Machine-learning estimates, not calculations

At the estimated HSE06 level, the nearest-neighbour pair of H at an interstitial site and W substituting for Hf in HfO2 (Pca21) shows a pair binding energy at total charge 0 of 1.01 eV.